At the ML-r2SCAN+rVV10 with HSE06 band edges level, interstitial Cu in Se (space group P3121) (remark: further charges may be stable) shows a transition level above valence band (+1/0) of 0.9 eV.
At the ML-r2SCAN with hybrid band edges level, an a-Zn0.9Ti0.1O1.1/gallium nitride gate stack (remark: a learned potential made the glass; this method failed a lab check) shows an electron barrier of -0.4 eV.
According to ML-r2SCAN meta-GGA, Sr7Si6Rh2Au2O27 (space group P21) (remark: without LO-TO splitting) has a highest zone-center phonon of 1043 cm-1.
At the ML-r2SCAN+rVV10 level, amorphous Ge60Sn26Sb14 oxide (remark: a learned potential made the glass) shows a density of 4.8 g/cm³.
At the ML-r2SCAN meta-GGA level, glassy gallium-tellurium-selenium-sulfur (38 at.% Ga, 18 at.% Te, 38 at.% Se and 6 at.% S) (remark: a learned potential made the glass) shows a static dielectric constant of 13.
At the ML-r2SCAN meta-GGA level, RuSc3 (space group Cmcm) shows a predicted band gap of 0.0 eV.
According to ML-HSE06 hybrid DFT, Zr on Lu's site in Ba3Lu4TiO11 (space group C2) (remark: further charges may be stable) has a transition level above valence band (+1/0) of 3.7 eV.
At the ML-DFT (PBEsol) level, TiNb7 (space group R-3m) shows a bulk modulus of 172 GPa.